According to ML-HSE06, a (100) slab of Tl<sub>2</sub>GeO<sub>4</sub> (space group Ama2) (from the bulk band edges) has an ionization potential of 7.02 eV.

At the ML-r2SCAN level, non-crystalline Si<sub>0.69</sub>Y<sub>0.16</sub>Sr<sub>0.15</sub>O<sub>0.98</sub>N<sub>0.53</sub> (remark: a learned potential made the glass) shows a formation energy of -2.43 eV/atom.